Compound; Space group; Functional; Elastic shear modulus [GPa]
YCsSe2; No. 194; ML-r2SCAN+rVV10; 24.4
Mg2ScCSb; No. 123; ML-r²SCAN; 75
NaTbHgSe3; Pmm2; ML-r2SCAN+rVV10; 17.7
In2Hf3B4; No. 164; ML-r²SCAN; 78
CaMg8La12O3; P3m1; ML-r²SCAN; 20.8
ZnNi2P2; No. 12; ML-r²SCAN; 55
Mo7Ni21CuTiO45; No. 1; ML-r2SCAN+U; 66
TiCoMg2; No. 194; ML-r²SCAN; 38.5
AcKSiS4; No. 4; ML-r2SCAN+rVV10; 14.8
ZnFr2Se2; No. 72; ML-r2SCAN+rVV10; 7.6
LaNa2BS6; No. 4; ML-r²SCAN; 12.5
Cu4CeSr2O8; No. 65; ML-r2SCAN+U; 56